Estimated by a model fitted to DFT

Formula	Symmetry	Case	Theory	Migration barrier [eV]
TaN	P-6m2	Se migration by the vacancy mechanism, WC-type, on N's site, paired with a vacancy of N	ML-DFT (r2SCAN)	5.15
hcp Co	-	V_Co-mediated K_Co diffusion	ML-estimated DFT (r2SCAN)	1.54
wurtzite BeO	-	Hf_i diffusion, q = +1	ML-estimated hybrid DFT (HSE06)	1.82
diamond-cubic Ge	-	Cl_i diffusion, q = -1	ML-estimated hybrid DFT (HSE06)	1.21
corundum Al2O3	-	V_Al-mediated Nb_Al diffusion, q = -1	estimated hybrid DFT (HSE06)	2.72
SiC	P63mc	Zn migration by the vacancy mechanism, 4H, on C's site, paired with a vacancy of C, charge +2	ML-estimated DFT (r2SCAN)	4.26
rock-salt ZrN	-	V_N-mediated Bi_N diffusion	ML-DFT (r2SCAN)	3.92
zinc-blende GaSb	-	Ar_i diffusion, q = 0	surrogate DFT (r2SCAN)	0.98
CaF2	Fm-3m	Nb migration by the vacancy mechanism, fluorite-type, on Ca's site, paired with a vacancy of Ca, charge +1	surrogate DFT (r2SCAN)	3.08
ordered zinc-blende In0.5Ga0.5As	-	Y_i diffusion, q = +1	ML-estimated hybrid DFT (HSE06)	1.11
wurtzite ZnO	-	interstitial vanadium diffusion, q = 0	ML-estimated DFT (r2SCAN)	0.93
ordered ferroelectric Hf0.5Zr0.5O2	-	N_i diffusion, q = -1	ML-predicted DFT (r2SCAN)	0.87
bulk 2H-MoS2	-	F_i diffusion, q = +1	estimated DFT (r2SCAN)	1.34
AlN	P63mc	vanadium migration by the interstitial mechanism, wurtzite, charge +3	estimated DFT (r2SCAN)	2.07
zinc-blende ZnTe	-	V_Zn-mediated Ge_Zn diffusion, q = 0	ML-estimated DFT (r2SCAN)	1.72
garnet Y3Al5O12	-	Ta_i diffusion, q = +1	estimated DFT (r2SCAN)	1.23
bixbyite Sc2O3	-	Cu_i diffusion, q = +1	estimated hybrid DFT (HSE06)	0.83
diamond-cubic Si	-	Zr_i diffusion, q = +2	surrogate DFT (r2SCAN)	1.86
anatase TiO2	-	In_i diffusion, q = +1	ML-DFT (r2SCAN)	0.89
α-quartz GeO2	-	B_i diffusion, q = +3	ML-DFT (r2SCAN)	0.79
Si3N4	P63/m	Zr migration by the interstitial mechanism, β-phase, charge 0	estimated DFT (r2SCAN)	0.53
α-quartz SiO2	-	interstitial vanadium diffusion, q = +1	ML-hybrid DFT (HSE06)	0.39
tetragonal ZrO2	-	Ru_i diffusion, q = +2	surrogate DFT (r2SCAN)	2.56
orthorhombic NiSi	-	V_Si-mediated Ga_Si diffusion	surrogate DFT (r2SCAN)	1.62